Surrogate-model predictions

| crystal | symmetry | case | method | remark | result |
|---|---|---|---|---|---|
| alpha-Ge | - | Ga on Ge's site next to interstitial Fe | ML-HSE06 | - | binding energy, neutral complex from neutral partners 0.95 eV |
| monoclinic HfO2 | P21/c | Cu_i interstitial beside Li substituting for Hf | ML-predicted HSE06 | - | pair binding energy at total charge -2 1.91 eV |
| β-Si3N4 | - | nearest-neighbour configuration of the Sn_Si substitutional defect and Te occupying one N site | estimated HSE06 | shallow levels aren't counted | energy of the +2/+1 transition above the valence band top 0.51 eV |
| monoclinic ZrO2 | P21/c | 1NN complex of the Cl_i defect with the F-on-O substitution | ML-predicted HSE06 | - | equilibrium binding energy at mid-gap 0.2 eV |